formula, space group, method, resistivity at 300 K [μΩ cm]
Yb2In2Ga2Ag, Fm-3m, ML-r2SCAN, 21.4
W2RhZn, No. 123, ML-r2SCAN, 12.4
CaNi4Au, No. 1, ML-r2SCAN, 16.1
Zr5Sn3Mg, No. 193, ML-r2SCAN, 60
CoPd, No. 51, ML-PBEsol, 3.25
Si3Ge2Rh15, No. 62, ML-PBEsol with spin–orbit coupling, 74
Tc2ZrCu2, No. 164, ML-r2SCAN, 25.8
BaLaRh4, F-43m, ML-r2SCAN, 36.0
Cr3Si-type Ta3Pt, -, ML-r2SCAN, 120
Ta2Ir3, I4/mmm, ML-r2SCAN, 23.7
ReMn3C, No. 221, ML-r2SCAN, 45.3
Zr3Fe4C5, No. 225, ML-r2SCAN, 65
Rb8LiTe, P3m1, ML-PBEsol, 12.4
ScZrAs2, No. 123, ML-PBEsol, 17.7
Mg4Zr7RuC12, P-3m1, ML-r2SCAN, 65
GdPd3As2, No. 12, ML-PBEsol with spin–orbit coupling, 92
ScRhAl, I4mm, ML-r2SCAN, 19.1
LaPd2, No. 227, ML-PBEsol with spin–orbit coupling, 32.8
Tl6KO, No. 15, ML-r2SCAN, 83
ErFe2Si2, No. 139, ML-r2SCAN, 17.0
Zr3CSb, No. 63, ML-r2SCAN, 38.9
Zr3Al4C6, R-3m, ML-PBEsol, 32.8
CuTiAs2, No. 31, ML-r2SCAN, 48
V5B6, No. 65, ML-r2SCAN, 12.4